Estimates from a network trained on simulations for real and hypothetical materials (not calculations).

Calculations on magnesium-site rhodium in ZnMgO₂ (space group Pmc2₁, no. 26) with ML-DD-RSH-CAM (remark: further charges may be stable) yield a charge-state transition level (0/+) referenced to the VBM of 4.22 eV.
Calculations on magnesium-site lead in Zn₃Mg₂SeS₄ (space group I-4m2, no. 119) with ML-r2SCAN with HSE06 band edges (remark: further charges may be stable) yield a charge-state transition level (0/+) referenced to the VBM of 1.05 eV.
With ML-HSE06, we obtain for carbon-site aluminum in C₈H₉N₅O₂S (space group P-1, no. 2) (remark: further charges may be stable) a charge-state transition level (0/+) referenced to the VBM of 1.35 eV.
Calculations on B vacancy in CaB13C2 (space group Imma) with ML-r2SCAN with HSE06 band edges (remark: further charges may be stable) yield a charge-state transition level (0/+) referenced to the VBM of 0.41 eV.